Estimated by a model fitted to DFT

[estimated r2SCAN+rVV10] cubic FeCo(110) on hexagonal NiSb(101̄1): separation work = 2.9 J m⁻²
[estimated r2SCAN+rVV10] P63mc CdBr2(0001) on Pnma SrY2O4(100): separation work = 0.3 J m⁻²